ML estimates (not first-principles results).

We ran ML-r2SCAN on Sr3MgSiGeO8 in #164 and found that its C13 is 62 GPa.
When Fr2KRb2H5 in P21 is calculated with ML-r2SCAN+rVV10 shifted to the HSE06 gap, the direct absorption coefficient at 589 nm is 0.0 per μm.
We ran ML-r2SCAN+rVV10 with HSE06 band edges on the Pt_Ga defect in GaAlSb2 in #160 (at the defect's most favorable μ limit) (remark: further charges may be stable) and found that its E_f(q = 0, EF = E_VBM) is 2.71 eV.
When KErS2(10-11) [R-3m] deposited on Si(100) [Fd-3m] is calculated with ML-r2SCAN+rVV10 with HSE06 band edges (remark: 4f levels left out), the ΔEc (KErS2 relative to Si) is 0.29 eV.
When AgGa5S8 in #111 is calculated with ML-r2SCAN, the longitudinal d_max is 2.3 pC/N.
When a film of InP(100) [F-43m] on BaSiN2(010) [Cmce], fit 2 is calculated with ML-r2SCAN+rVV10, the interface dipole potential is 3.07 eV.
We ran ML-r2SCAN shifted to the HSE06 gap on Sr3AsP in Pnma and found that its direct absorption edge (α = 1 μm⁻¹) is 1.84 eV.
When B3Te in #223 is calculated with ML-r2SCAN, the first moment of the normalized phonon density of states is 525 cm⁻¹.
We ran ML-r2SCAN+rVV10 on Li2PbCl6 in #148 and found that its in-plane (ab) electron effective mass is 1.19 m₀.
We ran ML-r2SCAN + SOC on Rb2Ge(SH)6 in #148 and found that its k-linear conduction-band spin-splitting coefficient is 0.0000 eV Å.
We ran ML-r2SCAN on Hf2Nb2PC3 in #225 and found that its lowest volume plasmon energy Ep is 21.7 eV.
When a film of BeS(100) [F-43m] on LiC(011) [Immm] is calculated with ML-r2SCAN+rVV10, the smallest cross-interface atomic separation is 1.67 Å.
When Ni2CuUO6 in P21 is calculated with ML-r2SCAN+U, the magnon bandwidth W is 49 meV.
When CuCdInS3 in #8 is calculated with ML-r2SCAN, the maximum e31,f of a clamped film is 0.339 C m⁻².
When Y3Cu4P2 in #12 is calculated with ML-r2SCAN, the product of resistivity and mean free path is 21.8 ×10⁻¹⁶ Ω m².
We ran ML-r2SCAN+U on MgMn2(AsO4)2 in #2 (calculated at 300 K) and found that its 50% quantile of the κL-weighted phonon frequency distribution is 56.4 cm⁻¹.